* non-crystalline Sn<sub>0.7</sub>Zn<sub>0.19</sub>Ga<sub>0.11</sub>O<sub>1.755</sub>: ML-r2SCAN+rVV10 (remark: a learned potential made the glass) Young's modulus of elasticity 124 GPa
* a-B<sub>8</sub>Co<sub>24</sub>Fe<sub>8</sub>Ni<sub>60</sub>: ML-r2SCAN (remark: a learned potential made the glass; the modulus is about 15% above a fully relaxed glass's) Young's modulus of elasticity 135 GPa
* non-crystalline Te<sub>0.8</sub>In<sub>0.2</sub>: ML-r2SCAN+rVV10 (remark: a learned potential made the glass) Young's modulus of elasticity 21.7 GPa
* amorphous As22Ge21Se57: ML-r2SCAN+rVV10 (remark: a learned potential made the glass) Young's modulus of elasticity 17.1 GPa
* amorphous Hf85La15 oxynitride with 28% N: ML-r2SCAN+rVV10 (remark: a learned potential made the glass) Young's modulus of elasticity 141 GPa
* non-crystalline C<sub>0.8</sub>Si<sub>0.13</sub>N<sub>0.07</sub> (2.240 g/cm3): ML-r2SCAN+rVV10 (remark: a learned potential made the glass) Young's modulus of elasticity 212 GPa
* non-crystalline P<sub>0.62</sub>Hf<sub>0.38</sub>O<sub>2.31</sub>: ML-r2SCAN+rVV10 (remark: a learned potential made the glass) Young's modulus of elasticity 68 GPa
* a-Co<sub>51</sub>Lu<sub>16</sub>Ni<sub>24</sub>Si<sub>9</sub>: ML-r2SCAN (remark: a learned potential made the glass; the modulus is about 15% above a fully relaxed glass's) Young's modulus of elasticity 120 GPa
* non-crystalline Al<sub>0.56</sub>Zr<sub>0.39</sub>La<sub>0.05</sub>O<sub>1.695</sub>: ML-r2SCAN+rVV10 (remark: a learned potential made the glass) Young's modulus of elasticity 139 GPa
* amorphous Ti83Hf17 oxide: ML-r2SCAN+rVV10 (remark: a learned potential made the glass) Young's modulus of elasticity 129 GPa
* amorphous Cu49Al26Ta21Zr4: ML-r2SCAN (remark: a learned potential made the glass; the modulus is about 15% above a fully relaxed glass's) Young's modulus of elasticity 124 GPa
* non-crystalline Ge<sub>0.53</sub>Si<sub>0.39</sub>Ga<sub>0.08</sub>O<sub>1.96</sub>: ML-r2SCAN+rVV10 (remark: a learned potential made the glass) Young's modulus of elasticity 52.4 GPa